1. Cs2Mg2Be3F12 [P2_13, no. 198]: ML-DD-RSH-CAM predicted Eg 11.3 eV
2. Ca2SiBiP [P2_1/m, no. 11]: ML-HSE06 predicted Eg 0.4 eV
3. Bi24IrSb7S48 [Cm, no. 8]: ML-HSE06 predicted Eg 1.3 eV
4. Sr2Au7Sn [P-4m2, no. 115]: ML-HSE06 predicted Eg 0.0 eV
5. HgSeS [P2_13, no. 198]: ML-HSE06 predicted Eg 1.3 eV
6. CsNa2GdBr6 [R3]: ML-HSE06 predicted Eg 5.4 eV
7. LiLu2TlGe2S6 [P2_1/m, no. 11]: ML-HSE06 predicted Eg 1.9 eV
8. La6SnO5 [C2/m, no. 12]: ML-HSE06 predicted Eg 0.0 eV